Read every value below as a machine-learned estimate of what the stated method would give, not as a calculation or measurement. Some random noise has been added.

Next is the Se_Ge substitutional defect immediately neighbouring the Cr_Ge substitutional defect in SiGe, ordered as zinc blende (the real alloy is random) (remark: all defects neutral), where ML-predicted HSE06 puts the defect-defect binding energy at about 1.93 eV.
Property: trapping energy (energy released when the neutral cluster binds one more neutral interstitial); system: silicon containing a single vanadium interstitial attached to a vacancy whose nearest neighbours include two N; ML-predicted HSE06 value: 2.02 eV.
Note on a vacancy whose nearest neighbours include three Mg and one Te in Ge: cluster binding energy (isolated neutral vacancy and dopants minus the neutral cluster) with ML-predicted HSE06 is 5.7 eV.
With the ML-predicted HSE06 functional, the defect-pair binding energy (all species neutral, positive for attraction) for Cd substituting for Ge and the F interstitial on neighbouring sites in SiGe, ordered as zinc blende (the real alloy is random) works out to 1.7 eV.
For silicon with N substituting for Si sitting right next to an interstitial Cu atom, the complex binding energy (sum of the two neutral formation energies minus that of the neutral pair) at the ML-predicted HSE06 level of theory is 1.2 eV.
Note that the ML-predicted HSE06 binding energy for the 1NN complex of a single Al interstitial with a substitutional Pd atom in germanium (remark: all defects neutral) is 2.5 eV.
For an extra Fe atom between lattice sites attached to a cluster of four Be substituted next to a vacancy in Ge, the interstitial binding energy (relative to the existing neutral cluster and a distant neutral interstitial, positive if bound) at the ML-predicted HSE06 level of theory is about 1.6 eV.
In the ML-predicted HSE06 description of the first-neighbour pair formed by the Br-on-Si substitution and the Re_Ge substitutional defect in SiGe, ordered as zinc blende (the real alloy is random), the binding energy (separated minus paired, all defects neutral) is 1.5 eV.
The binding energy that ML-predicted HSE06 assigns to the F_i defect adjacent to the Ba_Ge substitutional defect in SiGe, ordered as zinc blende (the real alloy is random) (remark: all defects neutral) is 2.2 eV.
Density functional theory with ML-predicted HSE06 puts the defect-pair binding energy for interstitial Zr and a single Ru interstitial in adjacent positions in the SiGe, ordered as zinc blende (the real alloy is random) lattice (remark: all defects neutral) at 2.0 eV.
With exchange and correlation described by ML-predicted HSE06, the pair binding energy (energy of the isolated neutral defects minus that of the neutral pair) for the Zr-on-Si substitution and a single H interstitial side by side in SiGe (F-43m) is about 1.0 eV.
The ML-predicted HSE06 prediction for the stepwise interstitial binding energy of one Fe atom in an interstitial position trapped by a single B2V defect in Ge (remark: all defects neutral) is 4.0 eV.
